Learned estimates of DFT results for known or invented materials (not calculations).

Within ML-r2SCAN, triclinic Y₄Cu₇O₁₆ (P1̄, no. 2) (temperature: 300) is found to have a mean lattice thermal conductivity with one isotope of each element at 300 K by the Boltzmann equation in r2SCAN of 9.6 W/(m K).
Within ML-r²SCAN+rVV10, Ge6W8Mo3As6Te5Se2S15 (P3) (temperature: 300) is found to have a mean lattice thermal conductivity with one isotope of each element at 300 K by the Boltzmann equation in r2SCAN of 39 W/(m K).